Surrogate-model predictions

HfO2 (Pca21), F on O's site next to Te on O's site by ML-estimated hybrid DFT (HSE06) → complex binding energy (energy cost of separating the pair) for Fermi energy at the conduction band edge 1.08 eV
Ge-I, Ga-Cr pair (Ga_Ge–Cr_i) by ML-estimated hybrid DFT (HSE06) → complex binding energy (energy cost of separating the pair) for neutral pair from neutral constituents 1.23 eV
α-SnO, K-Si pair (K_Sn–Si_Sn) by surrogate hybrid DFT (HSE06) → complex binding energy (energy cost of separating the pair) for Fermi energy at the valence band edge 0.43 eV
HfZrO4 (Pc), P on O's site next to interstitial H, an ordered alloy by ML-hybrid DFT (HSE06) → complex binding energy (energy cost of separating the pair) for P_O^••••••• + H_i^• -> (P_O–H_i)^•••••••• -0.65 eV
diamond cubic Si (Fd-3m, cubic), As-Fe pair (As_Si–Fe_i) by ML-predicted hybrid DFT (HSE06) (remark: shallow levels aren't counted) → E(+/0) - E_VBM 1.05 eV
monoclinic ZrO2 (P21/c, monoclinic), interstitial Co (Co_i) diffusion, q=0 by estimated DFT (r2SCAN) → migration barrier 2.05 eV
sapphire (Al2O3), Cl-Co pair (Cl_O–Co_i) by ML-hybrid DFT (HSE06) → complex binding energy (energy cost of separating the pair) for neutral pair from neutral constituents 2.05 eV
InGaZnO4 (P2/m, monoclinic), Na-Sn pair (Na_Ga–Sn_In), chemically ordered alloy by surrogate hybrid DFT (HSE06) (remark: shallow levels aren't counted) → acceptor ionization energy (0/−) 0.74 eV
wurtzite GaN (P63mc, hexagonal), Hf-Zr pair (Hf_Ga–Zr_Ga) by ML-hybrid DFT (HSE06) → complex binding energy (energy cost of separating the pair) for Fermi energy at mid-gap -0.38 eV
rock-salt MgO, C-Na pair (C_O–Na_i) by estimated hybrid DFT (HSE06) (remark: shallow levels aren't counted) → E(3+/+) - E_VBM 1.85 eV
CuAu-I ordered In0.5Ga0.5As (P-4m2, tetragonal), Mg-H pair (Mg_Ga–H_i), chemically ordered alloy by ML-estimated hybrid DFT (HSE06) → complex binding energy (energy cost of separating the pair) for Mg_Ga′ + H_i^• -> (Mg_Ga–H_i)^× 0.56 eV
α-quartz SiO2 (P3221, trigonal), diffusion of O-site As via O vacancies, q=+1 by estimated DFT (r2SCAN) → migration barrier 3.9 eV
zinc-blende GaP (F-43m, cubic), interstitial N (N_i) diffusion, q=0 by surrogate DFT (r2SCAN) → migration barrier 1.31 eV
bixbyite In2O3 (Ia-3, cubic), Ag-Be pair (Ag_In–Be_In) by ML-estimated hybrid DFT (HSE06) (remark: shallow levels aren't counted) → E(+/0) - E_VBM 0.85 eV
zinc-blende ZnSe, Ca-vacancy pair (Ca_Zn–V_Zn) by ML-hybrid DFT (HSE06) (remark: shallow levels aren't counted) → E(+/0) - E_VBM 0.02 eV
Ga2O3 (C2/m), Fe migration by the interstitial mechanism, β-phase, charge 0 by ML-DFT (r2SCAN) → migration barrier 0.24 eV
4H-SiC, Be-Li pair (Be_i–Li_i) by ML-predicted hybrid DFT (HSE06) → complex binding energy (energy cost of separating the pair) for Be_i^× + Li_i′ -> (Be_i–Li_i)′ 0.82 eV
wurtzite AlN (P63mc, hexagonal), interstitial Pt (Pt_i) diffusion, q=+1 by ML-predicted DFT (r2SCAN) → migration barrier 1.13 eV
alpha-CaF2, Ti-Cu pair (Ti_Ca–Cu_i) by surrogate hybrid DFT (HSE06) → complex binding energy (energy cost of separating the pair) for Fermi energy at the conduction band edge 0.6 eV
ZnTe (F-43m), Sn migration by the interstitial mechanism, zinc-blende, charge +1 by ML-predicted hybrid DFT (HSE06) → migration barrier 0.89 eV
C-type Sc2O3, C-F pair (C_Sc–F_O) by estimated hybrid DFT (HSE06) → complex binding energy (energy cost of separating the pair) for C_Sc′ + F_O^• -> (C_Sc–F_O)^× 1.11 eV
fcc Ir (Fm-3m, cubic), diffusion of Ir-site Zn via Ir vacancies by estimated DFT (r2SCAN) → migration barrier 2.34 eV
zinc-blende CdTe (F-43m, cubic), diffusion of Cd-site Ca via Cd vacancies, q=-2 by surrogate DFT (r2SCAN) → migration barrier 1.3 eV
β-Si3N4 (P63/m, hexagonal), Sc-Si pair (Sc_Si–Si_N) by ML-estimated hybrid DFT (HSE06) (remark: shallow levels aren't counted) → donor ionization energy (+/0) 3.65 eV